Q: What does ML-HSE06 give for CaV$_4$S$_8$ [F-43m]?
A: The estimated energy gap is 1.23 eV.